Q: What does ML-r²SCAN+rVV10 give for Si0.64La0.28Al0.08O1.82 glass (remark: a learned potential made the glass)?
A: The ΔE_form is -3.24 eV per atom.

Q: What does ML-r²SCAN+rVV10 give for Se0.75Sn0.2P0.05 glass (remark: a learned potential made the glass)?
A: The ΔE_form is -0.14 eV per atom.

Task: estimate the ML-r²SCAN+rVV10 result for amorphous Ti52Zr28Nb20 oxide (remark: a learned potential made the glass).
Answer: ΔE_form -3.31 eV per atom

Q: What does ML-r²SCAN+rVV10 give for Hf0.67Ge0.33O2 glass (remark: a learned potential made the glass)?
A: The ΔE_form is -3.05 eV per atom.

Task: estimate the ML-r²SCAN+rVV10 result for Se0.44Te0.41In0.15 glass (remark: a learned potential made the glass).
Answer: ΔE_form -0.13 eV per atom

Task: estimate the ML-r²SCAN+rVV10 result for amorphous Si83Ca13B4 oxynitride with 45% N (remark: a learned potential made the glass).
Answer: ΔE_form -2.08 eV per atom

Q: What does ML-r²SCAN+rVV10 give for Fe0.5B0.33N0.17 glass (ρ = 3.014 g/cm³) (remark: a learned potential made the glass)?
A: The ΔE_form is 0.17 eV per atom.

Task: estimate the ML-DFT-r2SCAN result for glassy Ni0.47B0.36W0.17 (remark: a learned potential made the glass).
Answer: ΔE_form -0.08 eV per atom